Estimated by a model fitted to DFT

{"compound": "Tl (0001)/BeAl₂O₄ (101)", "method": "estimated r²SCAN+rVV10", "remark": "this method failed a lab check: a work of adhesion's change between two substrates", "work of separation [J/m^2]": 0.64}
{"compound": "P4₂/mnm SnO₂ (110)/Fm3̄m Mg₂Sn (110) junction", "method": "estimated r²SCAN+rVV10", "work of separation [J/m^2]": 2.05}
{"compound": "I4/mcm Ir₃Si (001)/Pa3̄ MgTe₂ (100) junction", "method": "estimated r²SCAN+rVV10", "remark": "this method failed a lab check: work of separation", "work of separation [J/m^2]": 2.12}
{"compound": "Pnnm NiSb₂ (101)/Pna2₁ ZnCl₂ (110) junction", "method": "estimated r²SCAN+rVV10", "remark": "this method failed a lab check: work of separation", "work of separation [J/m^2]": 0.45}
{"compound": "I4/mmm Y₂BiO₂ (001)/Fm3̄m NaBr (110) junction", "method": "estimated r²SCAN+rVV10", "remark": "this method failed a lab check: work of separation", "work of separation [J/m^2]": 0.67}
{"compound": "Fm3̄m Ir (110)/Cmcm ZrSi₂ (001) junction", "method": "estimated r²SCAN+rVV10", "work of separation [J/m^2]": 5.07}
{"compound": "Pnma Sr₃SiO (100)/R3̄ BaSnF₆ (011̄2) junction", "method": "estimated r²SCAN+rVV10", "work of separation [J/m^2]": 1.67}
{"compound": "P2₁/m MoTe₂ (001)/Fd3̄m YNi₂ (100) junction", "method": "estimated r²SCAN+rVV10", "work of separation [J/m^2]": 1.52}
{"compound": "P3̄m1 MgBr₂ (0001)/P2₁3 RuSi (100) junction", "method": "estimated r²SCAN+rVV10", "work of separation [J/m^2]": 0.42}
{"compound": "P6₃/mmc BN (0001)/Fm3̄m CdF₂ (110) junction", "method": "estimated r²SCAN+rVV10", "work of separation [J/m^2]": 0.35}
{"compound": "F4̄3m LiAlSi (110)/R3̄c LaAlO₃ (112̄0) junction", "method": "estimated r²SCAN+rVV10", "work of separation [J/m^2]": 1.59}
{"compound": "Pm3̄m YbIn (110)/Pm3̄m SmRh (110) junction", "method": "estimated r²SCAN+rVV10", "work of separation [J/m^2]": 2.04}